Estimated by a model fitted to DFT

ML-HSE06 run on 2H-Se₂W (P6₃/mmc), Te_{Se}-C_{Se} associate (remark: shallow levels aren't counted) finished: transition level below conduction band (-1/-2) = 0.22 eV